# Surrogate-model predictions for real and hypothetical materials

1. amorphous carbon-tellurium (93 at.% C and 7 at.% Te, ρ = 3.090 g/cm³): ML-r2SCAN+rVV10 (remark: a learned potential made the glass) Young's modulus 575 GPa
2. amorphous tantalum-antimony-selenium (54 at.% Ta, 30 at.% Sb and 16 at.% Se): ML-r2SCAN+rVV10 (remark: a learned potential made the glass) Young's modulus 80 GPa
3. a-Si₁₈.₈La₉.₄Zr₆.₆O₆₅.₁: ML-r2SCAN+rVV10 (remark: a learned potential made the glass) Young's modulus 80 GPa
4. a-CaSiBON (25.6 at.% Ca, 20.1 at.% Si, 4.5 at.% B, 4 at.% O and 45.8 at.% N): ML-r2SCAN+rVV10 (remark: a learned potential made the glass) Young's modulus 112 GPa
5. a-Ga₃₀.₈Ti₇.₇O₆₁.₅: ML-r2SCAN+rVV10 (remark: a learned potential made the glass) Young's modulus 113 GPa
6. amorphous hafnium tantalum silicon lanthanum oxide (Ta/(Hf+Ta+Si+La) = 0.17, Si/(Hf+Ta+Si+La) = 0.14, La/(Hf+Ta+Si+La) = 0.07): ML-r2SCAN+rVV10 (remark: a learned potential made the glass) Young's modulus 118 GPa
7. amorphous arsenic-tellurium-sulfur (38 at.% As, 52 at.% Te and 10 at.% S): ML-r2SCAN+rVV10 (remark: a learned potential made the glass) Young's modulus 19.0 GPa
8. amorphous C91N5Sn4 at 2.609 g/cm³: ML-r2SCAN+rVV10 (remark: a learned potential made the glass) Young's modulus 359 GPa
9. a-SiC₀.₄₇₆N₀.₉₀₅ (ρ = 2.934 g/cm³): ML-r2SCAN+rVV10 (remark: a learned potential made the glass) Young's modulus 272 GPa
10. amorphous zinc-selenium (8 at.% Zn and 92 at.% Se): ML-r2SCAN+rVV10 (remark: a learned potential made the glass) Young's modulus 13.7 GPa
11. tantalum-gold-iridium amorphous alloy (48 at.% Ta, 41 at.% Au and 11 at.% Ir): ML-r²SCAN (remark: a learned potential made the glass; the modulus is about 15% above a fully relaxed glass's) Young's modulus 124 GPa
12. amorphous Si81Zr19 oxynitride with 28% N: ML-r2SCAN+rVV10 (remark: a learned potential made the glass) Young's modulus 110 GPa
13. amorphous In58Si25Zn17 oxide: ML-r2SCAN+rVV10 (remark: a learned potential made the glass) Young's modulus 95 GPa
14. amorphous germanium-antimony-tellurium-sulfur (27 at.% Ge, 33 at.% Sb, 19 at.% Te and 21 at.% S): ML-r2SCAN+rVV10 (remark: a learned potential made the glass) Young's modulus 29.6 GPa
15. amorphous Ti78Te22 oxide: ML-r2SCAN+rVV10 (remark: a learned potential made the glass) Young's modulus 92 GPa
16. amorphous Al68B32 oxynitride with 32% N: ML-r2SCAN+rVV10 (remark: a learned potential made the glass) Young's modulus 154 GPa
17. a-Al₃₀.₃Ca₅.₁Mg₄.₇Si₂.₆O₅₁N₆.₃: ML-r2SCAN+rVV10 (remark: a learned potential made the glass) Young's modulus 134 GPa
18. amorphous silicon-antimony-tellurium (40 at.% Si, 22 at.% Sb and 38 at.% Te): ML-r2SCAN+rVV10 (remark: a learned potential made the glass) Young's modulus 29.8 GPa
19. amorphous Si68B32 at 2.223 g/cm³: ML-r2SCAN+rVV10 (remark: a learned potential made the glass) Young's modulus 126 GPa
20. a-P₂₁.₈Ga₆.₇Zn₃.₅O₆₈: ML-r2SCAN+rVV10 (remark: a learned potential made the glass) Young's modulus 54 GPa
21. amorphous germanium-silicon-tellurium-selenium (17 at.% Ge, 27 at.% Si, 5 at.% Te and 51 at.% Se): ML-r2SCAN+rVV10 (remark: a learned potential made the glass) Young's modulus 21.3 GPa
22. amorphous Mo47W34Zr19: ML-r²SCAN (remark: a learned potential made the glass; the modulus is about 15% above a fully relaxed glass's) Young's modulus 145 GPa
23. iron-tantalum-phosphorus amorphous alloy (76 at.% Fe, 4 at.% Ta and 20 at.% P): ML-r²SCAN (remark: a learned potential made the glass; the modulus is about 15% above a fully relaxed glass's) Young's modulus 150 GPa
24. amorphous Y30Si30Al20Ti20 oxide: ML-r2SCAN+rVV10 (remark: a learned potential made the glass) Young's modulus 103 GPa
25. amorphous Sn52Al21W15In12 oxide: ML-r2SCAN+rVV10 (remark: a learned potential made the glass) Young's modulus 115 GPa
26. a-Ga₃₈.₇Mg₁.₆O₅₉.₇: ML-r2SCAN+rVV10 (remark: a learned potential made the glass) Young's modulus 117 GPa
27. a-Zr₂₇.₉Al₁₀.₃O₄₂.₆N₁₉.₁: ML-r2SCAN+rVV10 (remark: a learned potential made the glass) Young's modulus 151 GPa
28. cobalt-gallium-boron amorphous alloy (61 at.% Co, 6 at.% Ga and 33 at.% B): ML-r²SCAN (remark: a learned potential made the glass; the modulus is about 15% above a fully relaxed glass's) Young's modulus 200 GPa
29. amorphous Zr58Nb26La16 oxide: ML-r2SCAN+rVV10 (remark: a learned potential made the glass) Young's modulus 112 GPa
30. a-Al₁₇.₆Si₁₇.₆Ca₁.₅O₆₃.₂: ML-r2SCAN+rVV10 (remark: a learned potential made the glass) Young's modulus 90 GPa
31. amorphous Fe26Co28Al35Zr11: ML-r²SCAN (remark: a learned potential made the glass; the modulus is about 15% above a fully relaxed glass's) Young's modulus 135 GPa
32. a-Si₂₈.₄Al₁₁.₁O₃₄.₅N₂₆: ML-r2SCAN+rVV10 (remark: a learned potential made the glass) Young's modulus 160 GPa